Estimates, from a fitted model

For each compound: ML-estimated Young's modulus [GPa]; ML-estimated temperature of fusion [kelvin]; ML-estimated thermal conductivity [W/(cm K)]; ML-estimated volume per atom [Å³]; ML-estimated highest phonon frequency [cm⁻¹]
La0.54Sr0.46B6 = 340 2750 0.43 10.09 1131
RuPdCl$_{5}$ = 25.4 557 0.025 23.2 391
TaZr$_{4}$C$_{4}$N = 443 3428 0.28 12.41 700
Si$_{0.97}$O$_{0.03}$ = 135 1430 0.29 19.87 559
Ga$_{3}$AlCr$_{4}$ (No. 194) = 173 1322 0.046 13.80 359
H$_{2}$Si$_{2}$O$_{5}$ = 66 728 0.039 11.27 2706
In0.04Ni0.96 = 201 1612 0.80 11.22 297
GaSi3N2 = 221 1655 0.31 13.45 746
Ti$_{5}$Sn$_{3}$Pb = 145 1687 0.020 19.51 307
Zr$_{2.38}$Sn$_{0.62}$Ni$_{2}$ = 151 1673 0.11 17.52 249
YAs2Pd4 = 100 1390 0.074 16.80 240
SnIn$_{2}$Te = 41.1 635 0.020 34.8 186
K$_{0.1}$Sr$_{0.9}$Fe$_{2}$As$_{2}$ = 86 1520 0.027 19.40 270
AuMn$_{3}$C$_{2}$ = 192 1537 0.12 11.71 750
Sn7C3Se2S12 = 25.6 696 0.009 24.0 895
HgRb$_{2}$H$_{2}$Cl$_{4}$O = 17.2 545 0.0049 23.3 1737
CoZnH$_{2}$O$_{3}$ = 101 1056 0.028 8.96 2515
Ti$_{0.9}$W$_{0.1}$C = 480 3129 0.30 10.42 694
Br$_{2}$O$_{3}$ = 26.7 381 0.021 17.89 773
Hf$_{0.7}$Zr$_{0.3}$B$_{2}$ = 536 3568 1.0 9.95 822
Nd$_{0.96}$Dy$_{0.04}$ (No. 194) = 41.8 1253 0.10 34.0 124
TiS$_{1.78}$O$_{0.22}$ = 75 1401 0.026 18.54 484
Hf$_{3}$Nb$_{2}$C$_{2}$O$_{3}$ = 322 2640 0.18 12.43 702
Sc$_{2}$SrGd$_{2}$O$_{7}$ = 201 2403 0.018 13.31 693